Surrogate-model predictions

[ML-predicted r2SCAN+rVV10] tetragonal Mo₂B(001) on cubic V₃Sn(100): work of separation = 4.88 J/m²
[ML-predicted r2SCAN+rVV10] P-3m1 NiTe2(0001) on P21/c MoO2(100): work of separation = 0.58 J/m²
[ML-predicted r2SCAN+rVV10] cubic Ir(111) on hexagonal BaAg₅(10-10): work of separation = 2.65 J/m²
[ML-predicted r2SCAN+rVV10] tetragonal AgLaOS(001) on hexagonal SrAgP(10-10): work of separation = 1.33 J/m²
[ML-predicted r2SCAN+rVV10] cubic ScPt(110) on A15 Nb₃Au(110): work of separation = 3.39 J/m²
[ML-predicted r2SCAN+rVV10] orthorhombic ZrSi(001) on fcc Cu(100): work of separation = 3.05 J/m²
[ML-predicted r2SCAN+rVV10] orthorhombic ZrSi(010) on hexagonal MoS₂(0001) (remark: this method failed a lab check: work of separation): work of separation = 0.41 J/m²
[ML-predicted r2SCAN+rVV10] L12 ThRh₃(110) on TaN(10-10) [P-62m]: work of separation = 4.45 J/m²
[ML-predicted r2SCAN+rVV10] cubic LaS(100) on monoclinic Al₂O₃(100) (remark: this method failed a lab check: work of separation): work of separation = 0.64 J/m²
[ML-predicted r2SCAN+rVV10] hexagonal Co(0001) on orthorhombic Ti₉Se₂(010): work of separation = 3.21 J/m²
[ML-predicted r2SCAN+rVV10] tetragonal ZnCN₂(110) on scheelite CaWO₄(101): work of separation = 0.99 J/m²
[ML-predicted r2SCAN+rVV10] Pm-3m SmRh(110) on P21/c MoO2(10-1): work of separation = 2.57 J/m²
[ML-predicted r2SCAN+rVV10] cubic CdTe(110) on cubic Cu₃VS₄(110): work of separation = 0.52 J/m²
[ML-predicted r2SCAN+rVV10] α2-Ti₃Al(0001) on orthorhombic SrZnO₂(001) (remark: this method failed a lab check: work of separation): work of separation = 3.58 J/m²
[ML-predicted r2SCAN+rVV10] tetragonal CuAl₂(110) on hexagonal PdTe(10-11): work of separation = 2 J/m²
[ML-predicted r2SCAN+rVV10] cubic Sr₃SnO(100) on orthorhombic IrGe(001): work of separation = 2.02 J/m²
[ML-predicted r2SCAN+rVV10] hexagonal WSe₂(0001) on P-AuBr(001): work of separation = 0.24 J/m²
[ML-predicted r2SCAN+rVV10] body-centered tetragonal In(001) on hexagonal Hf₂S(10-12): work of separation = 2.62 J/m²
[ML-predicted r2SCAN+rVV10] V-terminated A15-type V₃Si(111) with a La(001) overlayer (remark: this method has passed no lab check, and failed one on pairs that react): work of separation = 2.75 J/m²
[ML-predicted r2SCAN+rVV10] rhombohedral Ge₄As₂Te₇(0001) on cubic Cs₂PbCl₆(111): work of separation = 0.24 J/m²
[ML-predicted r2SCAN+rVV10] hexagonal Nb₂GaC(0001) on tetragonal Hf₃Te₂(001): work of separation = 2.04 J/m²
[ML-predicted r2SCAN+rVV10] zircon-type YPO₄(100) with a Pd(111) overlayer (remark: this method failed a lab check: a work of adhesion's change between two substrates): work of separation = 0.84 J/m²
[ML-predicted r2SCAN+rVV10] I4/mmm Y2BiO2(101) on R-3m RbErS2(0001) (remark: this method failed a lab check: work of separation): work of separation = 0.86 J/m²
[ML-predicted r2SCAN+rVV10] cubic MgAg(110) on ε-Cu₁₅Si₄(100): work of separation = 2.44 J/m²